rhombohedral TlMnMgHf6As3 (R3m) by ML-r2SCAN-L → estimated band gap 0.00 eV
TiV6Fe3P2W2 (P4/mbm) by ML-DFT (r2SCAN) → estimated band gap 0.00 eV
Mg2KN2Br (P-6m2) by ML-DFT (r2SCAN) → estimated band gap 0.69 eV
orthorhombic MoK2Br6 (Cmcm) by ML-r2SCAN+U+rVV10 → estimated band gap 0.87 eV
tetragonal ZnIn3Y4Ba (P4/nmm) by ML-DFT (PBEsol) → estimated band gap 0.00 eV
monoclinic KNiH2LaP2O9 (P2_1/c) by ML-r2SCAN+U → estimated band gap 4.50 eV
monoclinic Sc4O (P2_1/m) by ML-DFT (r2SCAN) → estimated band gap 0.00 eV
tetragonal Fe4AlBe2Ta2 (P4_2/mnm) by ML-DFT (r2SCAN) → estimated band gap 0.00 eV
Mg3MnCd2 (C2/c) by ML-DFT (r2SCAN) → estimated band gap 0.00 eV
trigonal VScCl6 (P-31c) by ML-r2SCAN+rVV10 → estimated band gap 0.90 eV
rhombohedral Pt7Ni2Co (R-3m) by ML-DFT (r2SCAN) → estimated band gap 0.00 eV
tetragonal Y2Mg4CsB8O18IBr2 (P4_2nm) by ML-DFT (r2SCAN) → estimated band gap 4.69 eV